HfTi2N4 in C2/c by ML-r2SCAN → density 7.14 g/cm³